Compound & Symmetry & Theory & Highest polar longitudinal frequency [cm-1] \\
\hline
Ag3Bi2GaSe6 & C2 & ML-r2SCAN+rVV10 and r2SCAN & 231 \\
KCu2VSe4 & Ama2 & ML-r2SCAN+rVV10 and r2SCAN & 394 \\
MgSrTe2 & P-3m1 & ML-DFT-r2SCAN & 236 \\
CdMgS2 & Pmn21 & ML-DFT-r2SCAN & 394 \\
Sc2(CN2)3 & R-3c & ML-DFT-r2SCAN & 2244 \\
RuInCa2O6 & P21/c & ML-PBEsol+U & 711 \\
RbCO2N5 & Cc & ML-DFT-r2SCAN & 1642 \\
FrScC2O6 & C2/c & ML-DFT-r2SCAN & 1604 \\
PtCa2O4 & Cmce & ML-DFT-r2SCAN & 697 \\
CoBa2Si2S7 & C2/c & ML-r2SCAN+U and HSE06 & 603 \\
GaScAg2Te2Se2 & C2 & ML-r2SCAN+rVV10 and r2SCAN & 296 \\
Al2LiCsTe2Se2 & C2/m & ML-DFT-r2SCAN & 417 \\